Estimated by a model fitted to DFT

cubic CaO (100)/hexagonal InN (10-10) interface; ML-estimated r2SCAN+rVV10; work of separation 1.1 J/m²
rhombohedral Ba3P2O8 (0001)/rhombohedral MoS2 (0001) interface; ML-estimated r2SCAN+rVV10; work of separation 0.3 J/m²
hexagonal YCo5 (0001)/cubic Al (111) interface; ML-estimated r2SCAN+rVV10; work of separation 4.8 J/m²
tetragonal TaO2 (100)/orthorhombic NbB (001) interface; ML-estimated r2SCAN+rVV10; work of separation 2.2 J/m²